## amorphous Bi–Pb–Sn–O (25.1 at.% Bi, 13 at.% Pb, 3.8 at.% Sn and 58.2 at.% O)
ML-r²SCAN results
remark: a learned potential made the glass
static dielectric constant: 21.6

## Ca₄O₅Zn (I4)
ML-r²SCAN results
estimated band gap: 3.89 eV

## InNiY (P6̄2m), pair of In_Ni and Ni_In antisite defects, charge: 0
ML-r²SCAN results
energy to exchange two nearby atoms: 1.27 eV

## As₂AuCa₂In₂ (P1)
ML-r²SCAN results
shear modulus: 25.6 GPa